ML-r2SCAN+rVV10 predicts that ordered Cs0.5Na0.5YO2 [Pm] has a rigidity modulus of 45 GPa.
ML-r2SCAN gives the ZrO2/crystalline Mo3Sc interface, with 2 interfacial O atoms per nm² (remark: a learned potential made the glass; this method failed a lab check) an eWF of 3.7 eV.
ML-r2SCAN with hybrid band edges, after melting in r2SCAN predicts that the Sr0.4Be0.6O/Ge interface (remark: this method failed a lab check) has a conduction band offset (insulator relative to the semiconductor) of 2.9 eV.
ML-r2SCAN+rVV10 with HSE06 band edges gives monolayer PdS2 on VN(100) (remark: this method failed a lab check) a Schottky barrier to the conduction band of 0.4 eV.
an ML model of a learned potential predicts that amorphous Ti64As36 oxide has a density of 4.0 g/cm³.
ML-r2SCAN predicts that the (11-21) surface plane of Ge1 Pd6 Sb2 [P-62m] has an E_surf of 1.0 J m-2.
ML-r2SCAN predicts that Nb51Zr12B25P12 glass (remark: a learned potential made the glass) has an E_form of -0.4 eV/atom.
ML-PBEsol predicts that the (212) surface plane of intermetallic Nb2Ru3Cd [P4/mmm] has an E_surf of 2.3 J m-2.
ML-r2SCAN+rVV10 gives F-43m TbNiSb(100) on Fm-3m Xe(111) (remark: this method failed a lab check) an interfacial work of separation of 0.3 J m-2.
ML-RPBE gives the (001) surface of LaAlSn2 [P4/mmm] an OH adsorption energy (RPBE) of -0.9 eV.
an ML model of the study of adsorption in HSE06 (starting from r2SCAN's structures) gives the (111) surface of Pb2MoGa [Fm-3m] a HSE06 adsorption energy of CO of -1.5 eV.
ML-r2SCAN+rVV10 predicts that the Mo(110)/V-terminated 211 MAX-structured V2AlC(0001) interface (remark: this method failed a lab check) has an interfacial work of separation of 5.7 J m-2.